- Au5GaSn [P4/mmm, no. 123]: ML-r²SCAN Young's modulus 44.4 GPa
- MgPd6Zn [Fm-3m]: ML-r²SCAN (remark: probably metallic, and in good metals electrons carry most of the heat) minimum lattice thermal conductivity 0.757 W/(m K)
- PbVO3 [P2/m]: ML-r2SCAN+U estimated least direct gap 1.73 eV
- film of Zn2SnO4(101) [spinel (111)] on CaSO4(010): ML-r2SCAN+rVV10 interface dipole -0.12 eV
- Rh3Ga2Se2 [R-3m, no. 166]: ML-r²SCAN bulk over shear modulus 2.14
- film of BaSiF6(11-20) on HfSiO4(110): ML-r2SCAN+rVV10 interface dipole -0.90 eV
- La5CoNiSn [R-3m]: ML-r²SCAN elastic constant (C11) 65 GPa
- MoCrTi4 [C2/m]: ML-r²SCAN interband ε2 (1.25 eV) 35.6
- Ca3Pd12Ga [P4/mmm, no. 123]: ML-r²SCAN interband ε2 (5 eV) 6.19
- InSc4Ru3 [P63/mmc]: ML-r²SCAN bulk over shear modulus 2.50
- Ti(SbO3)2 [P2_1/c, no. 14]: ML-r²SCAN ionic permittivity 31.8
- Na3LiRuO4 [C2/c, no. 15]: ML-r²SCAN Young's modulus 110 GPa
- BaNa2La2Al2Cr4O12 [P3m1]: ML-r2SCAN with spin–orbit coupling conduction spin splitting 0.0 meV
- Fr8OCl3F3 [R-3m, no. 166]: ML-r2SCAN+rVV10 shifted to the HSE06 gap estimated onset above band gap 0.965 eV
- CsVF6 (cesium hexafluorovanadate(V)) [R-3, no. 148]: ML-r²SCAN birefringence 0.014
- Sr2Ni3O8 [C2/m, no. 12]: ML-r2SCAN+U vibrational free energy (200 K) 64.8 meV/atom